compound  functional  remark  bond length (mean) [Å]
a-(HfO2)0.67(SiO2)0.2(SrO)0.13  ML-r2SCAN+rVV10  a learned potential made the glass  2.120
a-(SnO2)0.699(In2O3)0.093(SiO2)0.12(ZrO2)0.087  ML-r2SCAN+rVV10  a learned potential made the glass  2.054
a-SnO2–In2O3–ZnO (59 mol% SnO2, 28.2 mol% In2O3, 12.8 mol% ZnO)  ML-r2SCAN+rVV10  a learned potential made the glass  2.103
a-(Ta2O5)0.347(Bi2O3)0.306(TiO2)0.347  ML-r2SCAN+rVV10  a learned potential made the glass  2.102
a-Al0.63Si0.22Na0.15O0.92N0.36  ML-r2SCAN+rVV10  a learned potential made the glass  1.910
a-(Al2O3)0.37(GeO2)0.425(B2O3)0.102(P2O5)0.102  ML-r2SCAN+rVV10  a learned potential made the glass  1.716
a-(SnO2)0.549(Bi2O3)0.122(ZnO)0.232(Al2O3)0.098  ML-r2SCAN+rVV10  a learned potential made the glass  2.068
a-As25Te62S13 (at.%)  ML-r2SCAN+rVV10  a learned potential made the glass  2.644
a-Ga38Sb62 (at.%)  ML-r2SCAN+rVV10  a learned potential made the glass  2.755
amorphous La51Al31Hf18 oxide  ML-r2SCAN+rVV10  a learned potential made the glass  2.265
a-Al0.38Hf0.33Si0.29O1.25N0.37  ML-r2SCAN+rVV10  a learned potential made the glass  1.911
Mo44W27B29 metallic glass (at.%)  ML-r2SCAN  a learned potential made the glass  2.665
a-Ge30Sb43Se27 (at.%)  ML-r2SCAN+rVV10  a learned potential made the glass  2.661
a-Si0.52Ti0.48O1.85N0.1  ML-r2SCAN+rVV10  a learned potential made the glass  1.771
a-Na41Zr27N32 (at.%, mass density 1.877 g cm⁻³)  ML-r2SCAN+rVV10  a learned potential made the glass  2.536
amorphous Hf72Pt28  ML-r2SCAN  a learned potential made the glass  3.029
amorphous Zr29H47P14Si10  ML-r2SCAN  a learned potential made the glass  2.491
amorphous Si36Ni30Al25Ca9 oxynitride with 30% N  ML-r2SCAN+rVV10  a learned potential made the glass  1.925
a-Y2O3–HfO2 (96.1 mol% Y2O3, 3.9 mol% HfO2)  ML-r2SCAN+rVV10  a learned potential made the glass  2.278
a-(ZrO2)0.66(BaO)0.23(SiO2)0.11  ML-r2SCAN+rVV10  a learned potential made the glass  2.287
amorphous Ti82Te18 oxide  ML-r2SCAN+rVV10  a learned potential made the glass  1.937
a-Hf26C40H34 (at.%, mass density 2.333 g cm⁻³)  ML-r2SCAN+rVV10  a learned potential made the glass  1.944
amorphous Ni78Ge22 oxide  ML-r2SCAN+rVV10  a learned potential made the glass  1.980
Co46Fe31Ta16Y7 metallic glass (at.%)  ML-r2SCAN  a learned potential made the glass  2.681
a-H28N30Si42 (mass density 2.081 g cm⁻³)  ML-r2SCAN+rVV10  a learned potential made the glass  1.888
a-Ge44Te15S41 (at.%)  ML-r2SCAN+rVV10  a learned potential made the glass  2.411
a-Zr55Si17B28 (at.%)  ML-r2SCAN  a learned potential made the glass  2.849
a-(Al2O3)0.55(La2O3)0.3(Nb2O5)0.15  ML-r2SCAN+rVV10  a learned potential made the glass  2.117
amorphous gallium indium aluminum strontium oxide (Ga0.46In0.33Al0.14Sr0.07O1.465)  ML-r2SCAN+rVV10  a learned potential made the glass  2.039
Co71Al13B16 metallic glass (at.%)  ML-r2SCAN  a learned potential made the glass  2.449
a-Si0.78Ba0.14Zr0.08O0.37N0.99  ML-r2SCAN+rVV10  a learned potential made the glass  2.056
a-As20Te56Se24 (at.%)  ML-r2SCAN+rVV10  a learned potential made the glass  2.646